Compound	Symmetry	Case	Theory	Result
rhombohedral Y$_{2}$O$_{17}$	R$\bar{3}$m, No. 166	-	ML-r²SCAN	elastic constant (C33) 48 GPa
trigonal Ba$_{2}$H$_{3}$I	P$\bar{3}$m1, No. 164	absolute temperature 300 K	ML-r²SCAN	lattice thermal diffusivity 1.66 mm²/s